Estimates, from a fitted model

For each compound: ML-estimated fundamental band gap [eV]; ML-estimated bulk modulus B [GPa]; ML-estimated tensile modulus [GPa]
Mn2Ga4C2S11, 3.04 32.1 40.6
Sb0.94In0.06O2 (C2/c, monoclinic), 3.14 91 138
Hf0.5Ti0.5Se2, 0.31 39.2 57
AgTl2S3Cl, 1.80 26.7 26.4
SiTe0.7Se1.3, 1.86 14.6 19.7
Rb0.2Cs0.8, 3.31 2.16 2.10
Ba3Ag2Ge2Se8, 1.90 37.4 47.5
LaSrNi0.9Co0.1O4, 1.48 131 151